BaIn2Te2 (R-3m), Te-on-Ba antisite defect; ML-HSE06 (remark: further charges may be stable); (-/0) defect level above the top of the valence band 0.36 eV